Output of a DFT surrogate for possibly hypothetical materials:

We ran ML-r2SCAN+U on MnCdCu2C4O12 in P1 (at 300 K) and found that its lattice contribution to thermal conductivity in the isotopically pure limit is 2.7 W/(m K).
When AgLiCdGeSe4 in I-4 (at 300 K) is calculated with ML-r2SCAN+rVV10, the lattice contribution to thermal conductivity in the isotopically pure limit is 1.2 W/(m K).
We ran ML-r2SCAN on Ca2ScSbO6 in #146 and found that its mean κ_lat at room temperature with no phonon–isotope scattering (r2SCAN phonon BTE) is 7 W/(m K).
We ran ML-r2SCAN+rVV10 on Ra4CaSe5 in #148 (at 300 K) and found that its lattice contribution to thermal conductivity in the isotopically pure limit is 2.2 W/(m K).
We ran ML-r2SCAN on K4Ga3AlO8 in Pca21 (at 300 K) and found that its lattice contribution to thermal conductivity in the isotopically pure limit is 1.1 W/(m K).
When Mg3CdV4F16 in #71 (at 300 K) is calculated with ML-r2SCAN+U, the lattice contribution to thermal conductivity in the isotopically pure limit is 6 W/(m K).
We ran ML-r2SCAN+rVV10 on Mg2GaSbN4 in #82 (temperature: 300) and found that its mean κ_lat at room temperature with no phonon–isotope scattering (r2SCAN phonon BTE) is 62 W/(m K).
When RaAg2SnTe4 in #23 (at 300 K) is calculated with ML-r2SCAN, the lattice contribution to thermal conductivity in the isotopically pure limit is 0.4 W/(m K).